Throughout this document, values are a machine-learned model's estimates of what the named functional would produce, not calculations or measurements. Some random noise has been added.

The value we adopt for the ML-predicted r2SCAN+rVV10 relaxed separation work (lower of the values for leaving the impurity on the film or on the substrate) of Ni(001) on Mg-ended KMgF3(001) (cubic perovskite structure) with a sheet density of 1.1e15 P atoms per cm² where the two meet (remark: this method failed a lab check: a work of adhesion's change between two substrates) is 0.31 J/m2.
Property: relaxed adhesion energy (work per area to split the interface, minimized over which surface keeps the impurity); system: the Au(111)/zircon-type YVO4(100) interface after the addition of B at 13.5 atoms per nm² (remark: not checked against measurements); ML-predicted r2SCAN value: 1.1 J/m².
When Nb(110) on Ti-ended Ti5Si3(0001) (Mn5Si3 structure) with 13.9 atoms/nm² of S where the two meet (remark: this method has passed no lab check, and failed one on pairs that react) is treated with ML-predicted r2SCAN+rVV10, the relaxed work of separation is about 3.3 J/m2.
Within the ML-predicted r2SCAN+rVV10 approximation, the interfacial work of separation for an interface holding an amount of C equivalent to 0.50 ML between Cr(110) and Fe2P-type Pd2Si(11-21) (remark: this method has passed no lab check, and failed one on pairs that react) takes the value 2.3 J/m2.
Applied to Y2SiO5(-111) (X2 oxyorthosilicate structure) coated with Au(111), with 1/4 ML of N at the boundary (remark: not checked against measurements), ML-predicted r2SCAN gives the relaxed adhesion energy (work per area to split the interface, minimized over which surface keeps the impurity) as 0.2 J/m2.
For an interface holding H at an areal density of 6.1 nm^-2 between Pt(111) and lithium niobate-type LiNbO3(11-20) (remark: not checked against measurements), ML-predicted r2SCAN gives the relaxed work of separation (impurity left on the energetically preferred surface) as 0.4 J/m2.
